At the ML-r2SCAN and HSE06 level, La(OH)2I (P21/m) shows a static dielectric constant κ of 11.2.
According to ML-r2SCAN and r2SCAN+rVV10, calcium selenogallate (#66) has a static dielectric constant κ of 11.4.
According to ML-r2SCANh, SrTi₆O₁₃ (#12) has a static dielectric constant κ of 49.4.
At the ML-DFT (r2SCAN) level, NaZnGaF₆ (#163) shows a static dielectric constant κ of 5.71.
At the ML-r2SCANh level, Mg₄Se₃S (#160) shows a static dielectric constant κ of 6.45.
At the ML-DFT (r2SCAN) level, SrTiGe₂O₆ (#8) shows a static dielectric constant κ of 15.4.
At the ML-r2SCAN+U and HSE06 level, ZnNi₄O₈ (#166) shows a static dielectric constant κ of 11.1.
At the ML-r2SCAN and r2SCAN+rVV10 level, Al₆As₄O₁₅ (#2) shows a static dielectric constant κ of 6.7.
According to ML-DFT (r2SCAN), Zn2BO2N (R3) has a static dielectric constant κ of 7.5.
At the ML-r2SCAN+U and PBEsol+U level, Nb₂VO₆ (#13) shows a static dielectric constant κ of 28.0.
According to ML-DFT (r2SCAN), strontium gallate (#227) has a static dielectric constant κ of 14.6.
At the ML-r2SCAN and HSE06 level, Sr₃CaSn₄O₁₂ (#6) shows a static dielectric constant κ of 16.2.
At the ML-r2SCAN and HSE06 level, RaSiO₃ (#2) shows a static dielectric constant κ of 10.2.
At the ML-r2SCAN+U and HSE06 level, ZrCu₂F₉ (#5) shows a static dielectric constant κ of 9.5.
At the ML-r2SCAN and PBEsol+U level, Na2Mo3S4 (P-1) shows a static dielectric constant κ of 14.8.
According to ML-DFT (r2SCAN), Mg₃Cd₆Si₄Ge₂O₂₁ (#113) has a static dielectric constant κ of 9.1.
According to ML-DFT (r2SCAN), RbMn₃NbO₉ (#188) has a static dielectric constant κ of 14.3.
At the ML-r2SCAN0 level, Ca₂Ge₃O₈ (#14) shows a static dielectric constant κ of 8.5.
According to ML-DFT (r2SCAN), Ga₂(AsO₄)(OH)₃ (#12) has a static dielectric constant κ of 7.5.
According to ML-r2SCAN+rVV10, Gd₃Sc₂GaO₉ (#185) has a static dielectric constant κ of 15.2.
At the ML-r2SCAN and r2SCAN+rVV10 level, MgHg₃Te₄ (#121) shows a static dielectric constant κ of 17.7.
At the ML-DFT (r2SCAN) level, BaRaCoBiO₅ (#8) shows a static dielectric constant κ of 24.3.
According to ML-DFT (r2SCAN), InGaTe₃ (#9) has a static dielectric constant κ of 13.2.
According to ML-r2SCANh, Sr2LiYP4O14 (C2/c) has a static dielectric constant κ of 8.1.
According to ML-r2SCANh, zinc gallium sulfide (#82) has a static dielectric constant κ of 8.3.
At the ML-r2SCAN and r2SCAN+rVV10 level, CsAlZnSe₃ (#63) shows a static dielectric constant κ of 10.0.
At the ML-DFT (r2SCAN) level, Ca2YNbO6 (C2/m) shows a static dielectric constant κ of 39.0.
At the ML-DFT (r2SCAN) level, AlFe₂RuO₆ (#1) shows a static dielectric constant κ of 19.2.
At the ML-r2SCANh level, CsK₂Ag₃As₂ (#19) shows a static dielectric constant κ of 10.8.
According to ML-r2SCAN+U and HSE06, Ti4OsRuO14 (Pm) has a static dielectric constant κ of 52.7.
At the ML-r2SCAN+U and HSE06 level, PbCo₂V₂O₈ (#110) shows a static dielectric constant κ of 15.4.
At the ML-DFT (r2SCAN) level, Na₆LaYBe₂Si₄O₁₆ (#146) shows a static dielectric constant κ of 9.8.